Learned estimates of DFT results for possibly hypothetical materials.

ML-HSE06 run on Y4AlCr2InO12 [C2, monoclinic] finished: estimated electronic band gap = 4.60 eV
ML-HSE06 run on Rb4BaBr6 [R-3c, rhombohedral] finished: estimated electronic band gap = 5.48 eV